Formula  Space group  Theory  Predicted band gap E$_g$ [eV]
Mn4Ag4SnP12  R3m  ML-HSE06  0.00
VCs$_2$SSe$_2$  C2/m  ML-HSE06  2.17
Ru$_8$RhSn$_7$F$_{48}$  P1  ML-HSE06  1.41
Ta$_2$FeO$_5$N  P$\bar{1}$  ML-HSE06  2.98